# A fitted model's guesses for possibly hypothetical materials

ML-r2SCAN meta-GGA run on Ca₁₂Mg₁₇S₂₉ (No. 216), at 300 K finished: lattice thermal conductivity without isotope scattering = 5.0 W/(m K)
ML-r²SCAN+rVV10 run on Rb₄BaHfSe₅ (No. 218), temperature: 300 finished: r2SCAN-BTE orientationally averaged lattice thermal conductivity at 300 K in the isotopically pure limit = 0.45 W/(m K)
ML-r2SCAN meta-GGA run on Ag2MgSiTe2Se2 (C2), temperature: 300 finished: r2SCAN-BTE orientationally averaged lattice thermal conductivity at 300 K in the isotopically pure limit = 0.62 W/(m K)
ML-r²SCAN+U run on BaMnO₃ (No. 51), at 300 K finished: lattice thermal conductivity without isotope scattering = 10.4 W/(m K)
ML-r2SCAN meta-GGA run on BeZn₄O₅ (No. 115), temperature: 300 finished: r2SCAN-BTE orientationally averaged lattice thermal conductivity at 300 K in the isotopically pure limit = 27.5 W/(m K)
ML-r²SCAN+rVV10 run on C₇H₁₀S₂ (No. 43), at 300 K finished: lattice thermal conductivity without isotope scattering = 1.36 W/(m K)
ML-r²SCAN+rVV10 run on AuScTe2 (R3m), at 300 K finished: lattice thermal conductivity without isotope scattering = 1.16 W/(m K)
ML-r2SCAN meta-GGA run on NaTlSnF₆ (No. 149), at 300 K finished: lattice thermal conductivity without isotope scattering = 0.70 W/(m K)
ML-r2SCAN meta-GGA run on Li₂Be₄SiP₂ (No. 139), temperature: 300 finished: r2SCAN-BTE orientationally averaged lattice thermal conductivity at 300 K in the isotopically pure limit = 10.3 W/(m K)
ML-r²SCAN+U run on PdSnF₆ (No. 2), at 300 K finished: lattice thermal conductivity without isotope scattering = 4.3 W/(m K)
ML-r²SCAN+U run on LaYAl₂O₆ (No. 26), at 300 K finished: lattice thermal conductivity without isotope scattering = 7.6 W/(m K)
ML-r²SCAN+rVV10 run on Na₂AgP (No. 63), at 300 K finished: lattice thermal conductivity without isotope scattering = 2.10 W/(m K)
ML-r2SCAN meta-GGA run on AlMoO₄ (No. 12), temperature: 300 finished: r2SCAN-BTE orientationally averaged lattice thermal conductivity at 300 K in the isotopically pure limit = 29.0 W/(m K)
ML-r²SCAN+rVV10 run on ZnBeTe₂ (No. 29), temperature: 300 finished: r2SCAN-BTE orientationally averaged lattice thermal conductivity at 300 K in the isotopically pure limit = 15.1 W/(m K)
ML-r2SCAN meta-GGA run on olivine-type Mg₂GeS₄ finished: r2SCAN-BTE orientationally averaged lattice thermal conductivity at 300 K in the isotopically pure limit = 4.3 W/(m K)
ML-r2SCAN meta-GGA run on Rb₅Tl₂AgH₁₂ (No. 166), at 300 K finished: lattice thermal conductivity without isotope scattering = 0.74 W/(m K)
ML-r2SCAN meta-GGA run on Rb₅La₂Y₃Se₁₀ (No. 131), temperature: 300 finished: r2SCAN-BTE orientationally averaged lattice thermal conductivity at 300 K in the isotopically pure limit = 1.70 W/(m K)
ML-r2SCAN meta-GGA run on BaCuTiS₃ (No. 63), at 300 K finished: lattice thermal conductivity without isotope scattering = 3.06 W/(m K)
ML-r²SCAN+U run on MgNiTi₂O₆ (No. 105), at 300 K finished: lattice thermal conductivity without isotope scattering = 7.9 W/(m K)
ML-r2SCAN meta-GGA run on Zn3Cd12BiTe6Se11 (R-3) finished: r2SCAN-BTE orientationally averaged lattice thermal conductivity at 300 K in the isotopically pure limit = 1.13 W/(m K)
ML-r2SCAN meta-GGA run on Nd(IO₃)₃ (No. 14) finished: r2SCAN-BTE orientationally averaged lattice thermal conductivity at 300 K in the isotopically pure limit = 1.26 W/(m K)
ML-r2SCAN meta-GGA run on Cd₂SiS₄ (No. 121), at 300 K finished: lattice thermal conductivity without isotope scattering = 4.4 W/(m K)
ML-r2SCAN meta-GGA run on AgMg₂GaS₄ (No. 31) finished: r2SCAN-BTE orientationally averaged lattice thermal conductivity at 300 K in the isotopically pure limit = 2.85 W/(m K)
ML-r²SCAN+U run on Cu₂MgO₃ (No. 65), at 300 K finished: lattice thermal conductivity without isotope scattering = 16.7 W/(m K)
ML-r2SCAN meta-GGA run on Cs2BaTiSe5 (P21), at 300 K finished: lattice thermal conductivity without isotope scattering = 0.36 W/(m K)
ML-r2SCAN meta-GGA run on MgBO₂F (No. 36), temperature: 300 finished: r2SCAN-BTE orientationally averaged lattice thermal conductivity at 300 K in the isotopically pure limit = 8.4 W/(m K)
ML-r²SCAN+U run on CaFeTa₄O₁₂ (No. 65), at 300 K finished: lattice thermal conductivity without isotope scattering = 5.0 W/(m K)
ML-r²SCAN+rVV10 run on Ca₅Pb₂Sb₆ (No. 55) finished: r2SCAN-BTE orientationally averaged lattice thermal conductivity at 300 K in the isotopically pure limit = 1.02 W/(m K)
ML-r²SCAN+U run on AcCoRuO₆ (No. 149), at 300 K finished: lattice thermal conductivity without isotope scattering = 5.3 W/(m K)
ML-r2SCAN meta-GGA run on Ca₄O₄S₃ (No. 38), at 300 K finished: lattice thermal conductivity without isotope scattering = 3.3 W/(m K)
ML-r2SCAN meta-GGA run on LaTaO₄ (No. 15), temperature: 300 finished: r2SCAN-BTE orientationally averaged lattice thermal conductivity at 300 K in the isotopically pure limit = 3.5 W/(m K)
ML-r²SCAN+rVV10 run on Ag2ZnSiTe3Se (Cm), at 300 K finished: lattice thermal conductivity without isotope scattering = 0.81 W/(m K)